These calculated values have been blurred a little, so none is exact.

Approximate HSE06 predicts the migration energy in the (0 0 1) plane for Fe migration by the vacancy mechanism in AlN (P63mc, wurtzite, on Al's site, paired with a vacancy of Al, charge -3, unpaired electrons: 5) to be 2.7 eV.
Q: What is the approximate r²SCAN Arrhenius activation energy for diffusion for Vac_W-mediated Ga_W diffusion in cubic tungsten (Im-3m, bcc)? A: about 5.6 eV.
The value we adopt for the approximate HSE06 metastable double acceptor level (-/2-) below E_c of an oxygen divacancy in zircon (ZrSiO4) is about 0.1 eV.
Within approximate r²SCAN, the formation energy of a vacancy for Vac_Al-mediated Pt_Al diffusion in cubic aluminum (Fm-3m, fcc) comes to 0.67 eV.
The approximate r²SCAN+rVV10 prediction for the interface separation energy of P63/mmc V2GaC(0001) on R-3m Al4C3(0001) (remark: this method failed a lab check: work of separation) is 2.3 J m-2.
According to approximate HSE06, the acceptor level (0/-) below E_c for a pair made of substitutional scandium on the aluminum site and substitutional calcium on the aluminum site in 2H-aluminum nitride equals 4.43 eV.
Approximate r²SCAN with HSE06 band edges puts the p-type SBH for the Hf2Ni/AlGaN2 (000-1) interface (remark: this method failed its lab check) at 3.6 eV.
As for a pair made of hydrogen at an interstitial site and substitutional silicon on the arsenic site in zinc-blende gallium arsenide (F-43m), the binding energy E_b for neutral pair from neutral constituents (positive if bound) with approximate HSE06 comes out at about 2.60 eV.
